# Values estimated by a neural network (not first-principles results)

Compound; Space group; Case; Method; Remark; Result
Tl2CuCdF6; I4/mmm; -; ML-HSE; -; predicted bandgap 3.91 eV
ErNaO₂; C2/c, monoclinic; N incorporated on the O sublattice, optimal growth conditions for forming the defect; ML-r2SCAN with HSE06 band edges; further charges may be stable; formation energy with the Fermi level at midgap 1.49 eV
ScSb on amorphous HfO2; -; -; ML-r²SCAN; "a learned potential made the glass; this method failed a lab check"; effective work function 3.47 eV
Ag₇Ba₆In₅Mg₃; P2, monoclinic; -; ML-r²SCAN; -; predicted bandgap 0.00 eV
AlAs₈Ga₇; F4̄3m, cubic; gallium–aluminum anti-site defect pair, charge: 0; ML-r²SCAN; -; energy cost of swapping two nearby atoms -0.11 eV
BaGa₂O₇Sb₂; Pnma, orthorhombic; -; ML-r²SCAN; -; static dielectric constant κ 10.3
Bi₃CsLa₃Na₄Pd₄Sb₂; F4̄3m, cubic; -; ML-r2SCAN+rVV10; -; predicted bandgap 0.00 eV
S₅SiY₇; Cmcm, orthorhombic; (131) surface plane; ML-r²SCAN; -; E_surf 0.97 J/m²
Fm-3m KCl(100) on I-42d CuGaS2(101), fit 2; -; -; ML-r2SCAN+rVV10; this method failed a lab check; work of interfacial separation 0.26 J/m²
junction between In₀.₁₂₅Ga₀.₈₇₅As₀.₈₁₂₅P₀.₁₈₇₅ and Ge₀.₇₅Si₀.₂₅, strained to Si₀.₇₅Ge₀.₂₅ (001); -; -; ML-HSE06 with spin–orbit coupling; this method failed a lab check; conduction band offset ΔEc (positive if lower in In₀.₁₂₅Ga₀.₈₇₅As₀.₈₁₂₅P₀.₁₈₇₅) -0.02 eV
Ru3IrHgSb9Te3; R3; temperature: 300; ML-r²SCAN; -; Tr(κL)/3 of the isotopically pure material at 300 K (BTE, r2SCAN functional) 5.9 W/(m·K)
GaN/a-Sr₀.₆Pb₀.₄O interface; -; -; ML-r2SCAN with hybrid band edges; "a learned potential made the glass; this method failed a lab check"; ΔEc (Sr₀.₆Pb₀.₄O₁ relative to GaN) 0.40 eV
AuCoNiP₂; I4̄m2, tetragonal; -; ML-r²SCAN; -; plasma energy ħω_p 4.34 eV
beryllium sulfide; F4̄3m, cubic; neutral S vacancy, S-rich limit; ML-r²SCAN; -; formation energy 5.44 eV
LaYWO6; Pbcn; -; ML-r²SCAN; -; predicted bandgap 3.81 eV
Pd₂Sr; Pnma, orthorhombic; -; ML-r²SCAN; -; resistivity ρ at 300 K 16.1 μΩ·cm
Bi₂O₂Se₃Zn₂; C2/m, monoclinic; -; ML-r²SCAN; -; electronic dielectric permittivity εel (r2SCAN meta-GGA) 9.4
In4As2Se3; R32; -; ML-r2SCAN+rVV10; -; valence-band hole effective mass 0.85 m_e
CaCdHf₂O₆; P2₁/m, monoclinic; -; ML-r2SCAN, quasi-harmonic to first order; -; average linear CTE at 300 K (r2SCAN) 7.6 ppm/K
RuAl(110)–Ta₂C(0001) interface; -; -; ML-r2SCAN+rVV10; this method failed a lab check; work of separation (WoS) 5.36 J/m²
monolayer SnSe on PtTe; -; -; ML-r2SCAN+rVV10 with HSE06 band edges; this method failed a lab check; n-type barrier height 1.23 eV
melt-quenched amorphous W-Al-Si-Ba-O (cation ratio W:Al:Si:Ba = 68:16:8:8); -; -; ML-r2SCAN+rVV10; a learned potential made the glass; Young's modulus of elasticity 38.2 GPa
Sb₂Sr₂Zn; Ibam, orthorhombic; vacancy-mediated Zn self-diffusion, ion charge: 2, path: the easiest; ML-HSE06 on a learned potential's paths; -; activation energy for migration 1.20 eV
Ba₂NpS₆V; C2/m, monoclinic; -; ML-r²SCAN; -; predicted bandgap 0.09 eV
junction between In₀.₆₂₅Al₀.₂₅Ga₀.₁₂₅As and InP₀.₅As₀.₅, strained to GaSb (001); -; -; ML-HSE06 with spin–orbit coupling; this method failed a lab check; valence band offset ΔEv (positive if lower in InAs₀.₅P₀.₅) 0.11 eV
melt-quenched amorphous Ga-Si-Ge-O (cation ratio Ga:Si:Ge = 60:30:10); -; -; ML-r2SCAN+rVV10; a learned potential made the glass; mass density ρm 4.00 g/cm³
ScGa₂–InP(110) interface; -; -; ML-r2SCAN with HSE06 band edges; this method failed a lab check; n-type barrier height 0.17 eV
Co₄O₃; I4₁/amd, tetragonal; (100) surface plane; ML-r²SCAN; -; valence band maximum below the vacuum level 4.28 eV
FeAlO3; Cc; (221) surface; ML-r²SCAN; -; valence band maximum below the vacuum level 6.24 eV
Sn; I41/amd; dilute Fe solute; ML-r²SCAN; -; solution energy relative to the elemental solute 1.41 eV
junction between Mg₀.₁₂₅Cd₀.₈₇₅Se and Ga₀.₂₅In₀.₇₅P, strained to InP (110); -; -; ML-HSE06 with spin–orbit coupling; this method failed a lab check; conduction band offset ΔEc (positive if lower in Cd₀.₈₇₅Mg₀.₁₂₅Se) 0.12 eV
junction between Zn₀.₇₅Mg₀.₂₅O and AlN, strained to GaN (0001); -; -; ML-HSE06 with spin–orbit coupling; this method failed a lab check; conduction band offset ΔEc (positive if lower in Mg₀.₂₅Zn₀.₇₅O) 1.40 eV